{"formula": "LiTlTcF6", "sg": "P-31c", "case": "Ir on Tc's site", "xc": "ML-DFT-HSE06", "remark": "further charges may be stable", "E(1+/0) - E_VBM [eV]": 0.79}
{"formula": "AlAgTe2", "sg": "I-42d, no. 122", "case": "point defect Al_{Te}", "xc": "ML-r2SCAN with HSE06 band edges", "remark": "further charges may be stable", "E(1+/0) - E_VBM [eV]": 0.61}
{"formula": "KLiCdS2", "sg": "P3m1", "case": "interstitial V", "xc": "ML-r2SCAN+rVV10 with HSE06 band edges", "remark": "further charges may be stable", "E(1+/0) - E_VBM [eV]": 2.19}
{"formula": "SnBaP2", "sg": "I-42d, no. 122", "case": "point defect P_{Ba}", "xc": "ML-DFT-HSE06", "remark": "further charges may be stable", "E(1+/0) - E_VBM [eV]": 0.59}
{"formula": "Mg2BrCl3", "sg": "R-3m", "case": "Rb on Mg's site", "xc": "ML-DFT-HSE06", "remark": "further charges may be stable", "E(1+/0) - E_VBM [eV]": 0.74}
{"formula": "Ag2ScInO4", "sg": "P-3m1", "case": "interstitial H", "xc": "ML-DFT-HSE06", "remark": "further charges may be stable", "E(1+/0) - E_VBM [eV]": 2.12}
{"formula": "InCd2AgS4", "sg": "I-42m, no. 121", "case": "point defect Pm_{Cd}", "xc": "ML-r2SCAN+rVV10 with HSE06 band edges", "remark": "further charges may be stable; 4f levels left out", "E(1+/0) - E_VBM [eV]": 1.74}
{"formula": "MgCdZn2Se4", "sg": "I-42m", "case": "Er on Cd's site", "xc": "ML-r2SCAN+rVV10 with HSE06 band edges", "remark": "further charges may be stable; 4f levels left out", "E(1+/0) - E_VBM [eV]": 2.43}